Surrogate-model predictions

Compound & Symmetry & System & Theory & Remark & Result \\
\hline
monoclinic hafnium oxide & P2$_1$/c, No. 14 & (Ti$_{\mathrm{Hf}}$–Co$_{\mathrm{i}}$) defect complex & ML-HSE06 & shallow levels aren't counted & trap depth E$_c$ − E$_t$ (-/2-) 0.51 eV \\
alpha-alumina & R$\bar{3}$c, No. 167 & (Cu$_{\mathrm{i}}$–O$_{\mathrm{i}}$) defect complex & ML-estimated HSE06 & shallow levels aren't counted & trap level E$_t$ − E$_v$ (+/0) 3.74 eV \\